Estimated by a model fitted to DFT

[ML-estimated HSE06] monoclinic Ga2O3, In-on-Ga substitution with the La-on-Ga substitution as its nearest neighbour: defect-pair binding energy for In_Ga(0) + La_Ga(0) → In_Ga–La_Ga(0) = -0.01 eV
[ML-estimated HSE06] w-AlN, Te on N's site next to W on Al's site (remark: shallow levels aren't counted): transition level for -1/-2 relative to the VBM = 5.29 eV
[surrogate HSE06] β-Si3N4 in P63/m, aluminum at a silicon site next to tellurium substituting for nitrogen (remark: shallow levels aren't counted): 0/-2 level, VBM-referenced = 5.2 eV
[ML-estimated HSE06] bulk 2H-WS2, nearest-neighbor pair of Y in place of one W atom and substitutional C on the S sublattice: binding energy for all-neutral constituents = 0.92 eV
[surrogate HSE06] zinc-blende SiGe in F-43m, nearest-neighbor pair of a V_Ge vacancy and an Au atom occupying a Si site, an ordered alloy (remark: shallow levels aren't counted): transition level above valence band (0/-1) = 0.27 eV
[ML-HSE06] HfZrO4 in Pc, Be_Zr-Be_Zr complex, an ordered alloy (remark: shallow levels aren't counted): 0/-2 thermodynamic level (from VBM) = 1.67 eV
[ML-estimated HSE06] wurtzite GaN, 1NN complex of substitutional Cl on the N site with O on the N sublattice: binding energy (attraction positive) for Cl_N(+2) + O_N(+1) → Cl_N–O_N(+3) = -0.82 eV
[surrogate HSE06] zinc-blende GaAs, Lu replacing a Ga atom next to the As vacancy: pair binding energy at total charge +1 = 0.7 eV
[ML-HSE06] zinc-blende ZnTe, Al_Zn-Sc_Zn pair: binding energy for E_F pinned at the conduction band's bottom = 0.45 eV
[estimated r2SCAN] ZrN, Ru on Zr moving with a neighbouring V_Zr, rock-salt: migration barrier = 3.74 eV
[ML-estimated HSE06] wurtzite ZnO, Se_O-Mn_i pair (remark: shallow levels aren't counted): distance of the +3/+2 level below the conduction band = 1.89 eV
[surrogate HSE06] bulk 2H-WSe2, Ta at a W site beside B on the W site: binding energy, neutral complex from neutral partners = 0.46 eV
[estimated HSE06] zinc-blende GaP in F-43m, complex of a barium atom occupying a gallium site and nitrogen replacing a phosphorus atom (remark: shallow levels aren't counted): thermodynamic 0/-1 level above the valence band = 0.55 eV
[ML-predicted HSE06] 4H-CSi in P6₃mc, defect pair of a sulfur atom occupying a silicon lattice site and a vanadium atom occupying a carbon lattice site: binding energy (positive if they attract) (Fermi level at mid-gap) = 1.31 eV
[estimated HSE06] diamond cubic Si in Fd3̄m, vanadium interstitial defect paired with a Li interstitial defect: Eb (positive if bound) for Liᵢ⁺¹ + vanadiumᵢ⁰ ⇌ (Liᵢ–vanadiumᵢ)⁺¹ = 0.4 eV
[ML-HSE06] hexagonal La2O3 in P-3m1, one Cu atom in place of a host La atom and a single Fe atom replacing La side by side: complex binding energy, Cu_La(-2) + Fe_La(0) → Cu_La–Fe_La(-2) = 0.29 eV
[estimated HSE06] monoclinic HfO2, In occupying one Hf site with interstitial O as its nearest neighbour: complex binding energy with E_F at mid-gap = -0.25 eV
[surrogate HSE06] germanium, Mo on Ge's site next to interstitial N (remark: shallow levels aren't counted): 0/-1 level, VBM-referenced = 0.72 eV
[ML-predicted HSE06] rutile TiO2 in P42/mnm, In_Ti-Co_i complex: complex binding energy, In_Ti(0) + Co_i(+3) → In_Ti–Co_i(+3) = 0.26 eV
[surrogate HSE06] rock-salt MgO, interstitial Cl in the first coordination shell of C at a site normally held by Mg: binding energy in the neutral charge state = 2.7 eV
[ML-r2SCAN] ZrO2 in P42/nmc, interstitial He atoms in the 0 charge state, tetragonal: rate-limiting migration barrier = 1.26 eV
[ML-predicted HSE06] α-Al2O3, Nb substituting for Al immediately neighbouring a single C atom replacing Al: association energy for C_Al(-3) + Nb_Al(-2) → C_Al–Nb_Al(-5) = 2.5 eV
[ML-HSE06] orthorhombic Si2N2O, single Ni atom replacing Si and Sn at a site normally held by Si on neighbouring sites: reaction energy gain for Ni_Si(-1) + Sn_Si(0) → Ni_Si–Sn_Si(-1) = 0.16 eV
[ML-predicted HSE06] crystalline InGaZnO4, with Ga and Zn ordered in rows, single Ca atom replacing Ga with the Ca_Zn substitutional defect as its nearest neighbour: binding energy (positive if they attract) (Ca_Ga(+1) + Ca_Zn(0) → Ca_Ga–Ca_Zn(+1)) = 0.23 eV
[ML-r2SCAN] CaF2 in Fm-3m, Sn on interstitial sites with charge +4, fluorite-type: migration barrier = 2.68 eV
[estimated HSE06] cubic CdTe, Al substituting for Cd paired with S at a Te site: neutral-state association energy = 0.04 eV
[ML-estimated r2SCAN] rutile SnO2, I_O bound to a nearest-neighbour O vacancy in the +3 charge state: long-range migration barrier = 2.46 eV
[ML-estimated HSE06] BeO, Cl substituting O and migrating via a O vacancy [+1], wurtzite: kinetic barrier to long-range diffusion = 5.11 eV
[estimated HSE06] α-quartz SiO2 in P3221, Zn on the Si sublattice and interstitial F side by side: neutral complex dissociation energy = 1.4 eV
[estimated HSE06] bulk 2H-MoS2, interstitial S in the first coordination shell of a single Sc atom replacing Mo (remark: shallow levels aren't counted): E(-1/-2) − E_VBM = 1.09 eV
[ML-HSE06] C, interstitial Fe in charge state +1, diamond-cubic: rate-limiting migration barrier = 1.84 eV
[ML-predicted r2SCAN] AlAs, interstitial Ni atom in the +1 charge state, zinc-blende: long-range migration barrier = 0.32 eV